Estimates only: a machine-learned model predicted what each named method would give, and no value below is a calculation or measurement. Some random noise has been added.

Within ML-predicted HSE, the binding energy (neutral defects, energy cost of separating the pair) for interstitial Ta adjacent to a Ni substitutional in diamond-cubic Ge (Fd3̄m) comes to 2.2 eV.
Result for Fe on Si's site next to interstitial Co in diamond cubic Si (Fd-3m), ML-predicted HSE level, binding energy of the complex (neutral defects, positive if bound): 1.9 eV.
Result for Ca on Si's site next to interstitial Mn in diamond cubic Si (Fd-3m), ML-predicted HSE level, binding energy (positive if they attract) (between neutral defects): about 2.5 eV.
Evaluating the binding energy (energy cost of separating the pair) for neutral defects for Ca on Si's site next to Cr on Si's site in zinc-blende SiGe (F-43m, an ordered alloy) with ML-predicted HSE gives 0.81 eV.
The ML-predicted HSE result for the binding energy E$_{b}$ (positive if bound) for neutral defects of interstitial Co next to interstitial Na in diamond-cubic Ge (Fd-3m) is about 1.2 eV.
Based on ML-predicted HSE, the incremental binding energy (separate cluster and interstitial minus the combined complex, all neutral) for a vacancy decorated with two Zn on adjacent substitutional sites in Si after capturing platinum at an interstitial site is estimated at about 3.5 eV.
Within the ML-predicted HSE approximation, the association energy (neutral pair from neutral constituents, positive = bound) for a Ba_Ge-Ag_i pair in zinc-blende Si0.5Ge0.5 (long-range-ordered alloy) takes the value about 3.04 eV.
With exchange and correlation described by ML-predicted HSE, the pairing energy for neutral pair from neutral constituents (positive if bound) for Bi(Ge)–O(Ge) in Ge is 1.64 eV.
In the ML-predicted HSE description of the defect in diamond-cubic Ge (Fd-3m) made by adding a single ruthenium interstitial to a monovacancy with one In substituted in its first shell, the interstitial trapping energy (energy before capture minus energy after, neutral charge states throughout) is about 2.53 eV.
[ML-predicted HSE] The binding energy of the complex (energy released on pairing) for neutral pair from neutral constituents for the Hf–Bi complex (HfSi–BiSi) in Si is 1.1 eV.
Q: What is the ML-predicted HSE interstitial detachment energy (cost of moving the added interstitial far from the cluster, all species neutral) for diamond-cubic Ge (Fd3̄m, no. 227) containing the palladium interstitial attached to the vacancy-dopant cluster MgV? A: 2.3 eV.
At the ML-predicted HSE level, the binding energy (positive if they attract) (between neutral defects) for a tin–palladium defect pair (Sn_Ge–Pd_i) in Ge (germanium) is about 0.1 eV.
In the case of a vacancy whose nearest neighbours include one B and three In in Si-I (remark: all defects neutral), the total cluster binding energy from ML-predicted HSE is 5.7 eV.
